# Values estimated by a neural network for known or invented materials (not simulated directly)

Compound	Space group	Case	Functional	Remark	Result
orthorhombic Rb2PtS2 (001) grown on cubic CaO (100)	-	-	ML-r2SCAN+rVV10 with HSE06 band edges	-	valence band discontinuity ΔEv (positive if higher in Rb2PtS2) 1.78 eV
Ir3Ag on amorphous HfO2	-	-	ML-r²SCAN	a learned potential made the glass; this method failed a lab check	Φm,eff 4.35 eV
ZnTe/In0.75Ga0.25As0.375Sb0.625 interface, (001) orientation, at the in-plane lattice constant of In0.75Al0.25Sb	-	-	ML-HSE06 with spin–orbit coupling	this method failed a lab check	valence band discontinuity ΔEv (positive if higher in ZnTe) -0.42 eV
amorphous SiO2/HfO2 with an oxide layer of 50% Nb and 50% V	-	-	ML-r²SCAN	a learned potential made the glass; this method failed a lab check; the HfO2 is largely crystalline	gate threshold voltage shift -0.267 V
La2Au3PdAl4	P-4m2	-	ML-r²SCAN	-	ΔHf -0.86 eV/atom
monolayer MoSe2 on Sc(0001)	-	-	ML-r2SCAN+rVV10	-	unrelaxed work of separation W_sep 2.19 J/m^2
hexagonal Zn3BN3	P63/m, No. 176	-	ML-r²SCAN	-	shear modulus 57 GPa
cubic sodium zirconium palladium nitride (NaZr3Pd2N)	Fd-3m, No. 227	(100) surface	ML-GGA-PBEsol	-	electron work function 3.06 eV
rhombohedral bismuth titanium oxide (Bi4Ti3O12)	R-3, No. 148	(10-11) surface, from the bulk band edges	ML-HSE	-	VBM depth below vacuum 6.59 eV
monoclinic copper zirconium selenide (Cu2ZrSe3)	Cc, No. 9	Vac_{Cu} center	ML-HSE	further charges may be stable	(0/−) defect level above the top of the valence band 0.02 eV
monoclinic zirconium nickel arsenide (Zr3Ni4As4)	Pm, No. 6	-	ML-HSE	-	predicted band gap Eg 0.00 eV
cubic ZnAl2O4 (111) covered by rhombohedral AgInO2 (01-12)	-	-	ML-r2SCAN+rVV10	this method failed a lab check	interfacial work of separation 1.96 J/m^2